Task: estimate the ML-r²SCAN and r²SCAN+rVV10 result for AgGa₃La₈H₄S₉N₄ (space group P1̄).
Answer: static k value 18.3

Q: What does ML-r2SCAN meta-GGA give for Hf18C12Te5 (space group P-62m)?
A: The predicted electronic band gap is 0.00 eV.

Q: What does ML-r²SCAN with HSE06's shift give for a-As₈Ge₄₁Se₂₆Te₂₅ (remark: a learned potential made the glass; this method failed a lab check)?
A: The predicted band gap energy by the Tauc method is 0.65 eV.

Task: estimate the ML-r²SCAN+rVV10 result for amorphous La66B23Ti11 oxide (remark: a learned potential made the glass).
Answer: density 5.52 g/cm^3